| Compound | Symmetry | Case | Functional | Result |
|---|---|---|---|---|
| KSrBiWO₆ | P4₂/nnm | - | ML-r²SCAN | CBM effective mass 0.7 m_0 |
| Ti6In2Si | P-62m | neutral Ti vacancy, Ti-rich | ML-r²SCAN | formation energy E_f 2.3 eV |